Machine-learning estimates for materials that may not exist (not simulated directly)

Task: estimate the ML-r2SCAN+rVV10 shifted to the HSE06 gap result for Pt15H15IN2O4 (Cc).
Answer: ideal solar cell efficiency η (thickness L = 0.5 μm, direct absorption) 21.2 %

Task: estimate the ML-r2SCAN shifted to the HSE06 gap result for InCs5O4 (#59).
Answer: ideal solar cell efficiency η (thickness L = 0.5 μm, direct absorption) 0.9 %

Task: estimate the ML-r2SCAN shifted to the HSE06 gap result for Na6HfO5 (I4mm).
Answer: ideal solar cell efficiency η (thickness L = 0.5 μm, direct absorption) 0.0 %

Task: estimate the ML-r2SCAN+rVV10 shifted to the HSE06 gap result for Se2O3F3 (#148).
Answer: ideal solar cell efficiency η (thickness L = 0.5 μm, direct absorption) 0.1 %

Q: What does ML-r2SCAN+rVV10 shifted to the HSE06 gap give for magnesium tellurite molybdate (#113)?
A: The ideal solar cell efficiency η (thickness L = 0.5 μm, direct absorption) is 0.0 %.

Q: What does ML-r2SCAN+rVV10 shifted to the HSE06 gap give for HgK2Te2 (#72)?
A: The ideal solar cell efficiency η (thickness L = 0.5 μm, direct absorption) is 17.9 %.

Task: estimate the ML-r2SCAN+rVV10 shifted to the HSE06 gap result for C16K20CoMo6N6O22 (#2).
Answer: ideal solar cell efficiency η (thickness L = 0.5 μm, direct absorption) 4.9 %

Task: estimate the ML-r2SCAN+U shifted to the HSE06 gap result for GaVMgO4 (#63).
Answer: ideal solar cell efficiency η (thickness L = 0.5 μm, direct absorption) 1.3 %

Q: What does ML-r2SCAN+rVV10 shifted to the HSE06 gap give for Zn4Np5Ba6Cs15S30 (#12)?
A: The ideal solar cell efficiency η (thickness L = 0.5 μm, direct absorption) is 22.4 %.

Q: What does ML-r2SCAN+U shifted to the HSE06 gap give for Mn2Ag3LiO6 (#12)?
A: The ideal solar cell efficiency η (thickness L = 0.5 μm, direct absorption) is 9.5 %.

Task: estimate the ML-r2SCAN shifted to the HSE06 gap result for PuZnF6 (#2).
Answer: ideal solar cell efficiency η (thickness L = 0.5 μm, direct absorption) 0.3 %

Q: What does ML-r2SCAN+rVV10 shifted to the HSE06 gap give for Cs3RbCd2GeRh2Cl16 (#119)?
A: The ideal solar cell efficiency η (thickness L = 0.5 μm, direct absorption) is 5.8 %.